Surrogate-model predictions

[ML-r2SCAN+rVV10] cubic RuAl (100) on top of tetragonal Nb21S8 (110): interfacial work of separation = 5.56 J m⁻²
[ML-r2SCAN+rVV10] Fm-3m ScSb(100) on Im-3m Ir3Ge7(110): interfacial work of separation = 1.59 J m⁻²
[ML-r2SCAN+rVV10] P6/mmm TiB2(0001) on Pnma PtSi(011): interfacial work of separation = 4.34 J m⁻²
[ML-r2SCAN+rVV10] trigonal HfS2 (0001) on top of rhombohedral CaCN2 (11-20): interfacial work of separation = 0.38 J m⁻²